# Predictions of a model fitted to DFT for known or invented materials

Crystal & Symmetry & Functional & Isotopically pure average lattice thermal conductivity at room temperature (r2SCAN, BTE) [W/m-K] \\
\hline
tetragonal ScAsO₄ & I4₁/amd, tetragonal & ML-DFT-r2SCAN & 9.6 \\